Predictions of a model fitted to DFT for materials that may not exist (not calculations):

[ML-r2SCAN+rVV10] a-GeSiSe (atomic ratio Ge:Si:Se = 35:15:50) (remark: a learned potential made the glass): mean coordination number (MCN) = 3.0
[ML-r2SCAN+rVV10] a-B:H (42 at.% B and 58 at.% H, mass density 1.805 g cm⁻³) (remark: a learned potential made the glass; the potential biases the coordination): mean coordination number (MCN) = 5.7
[ML-r2SCAN+rVV10] a-YSe (atomic ratio Y:Se = 26:74) (remark: a learned potential made the glass): mean coordination number (MCN) = 4.0
[ML-r2SCAN] amorphous FeNbTaSi alloy (atomic ratio Fe:Nb:Ta:Si = 70:11:7:12) (remark: a learned potential made the glass): mean coordination number (MCN) = 12.6
[ML-r2SCAN+rVV10] amorphous Ge29As16Ga5S50 (remark: a learned potential made the glass): mean coordination number (MCN) = 2.8
[ML-r2SCAN+rVV10] a-BCN (atomic ratio B:C:N = 32:44:24, mass density 2.857 g cm⁻³) (remark: a learned potential made the glass; the potential biases the coordination): mean coordination number (MCN) = 3.5
[ML-r2SCAN+rVV10] a-CTe (atomic ratio C:Te = 5:95) (remark: a learned potential made the glass): mean coordination number (MCN) = 2.4
[ML-r2SCAN] amorphous FeZrB alloy (atomic ratio Fe:Zr:B = 64:19:17) (remark: a learned potential made the glass): mean coordination number (MCN) = 12.0
[ML-r2SCAN] amorphous CoFeB alloy (atomic ratio Co:Fe:B = 67:13:20) (remark: a learned potential made the glass): mean coordination number (MCN) = 12.3
[ML-r2SCAN] amorphous FeWCrP alloy (atomic ratio Fe:W:Cr:P = 63:13:7:17) (remark: a learned potential made the glass): mean coordination number (MCN) = 12.3
[ML-r2SCAN] a-GaTe (atomic ratio Ga:Te = 76:24) (remark: a learned potential made the glass): mean coordination number (MCN) = 4.6
[ML-r2SCAN+rVV10] amorphous Si67C24O9 at 2.305 g/cm³ (remark: a learned potential made the glass; the potential biases the coordination): mean coordination number (MCN) = 3.7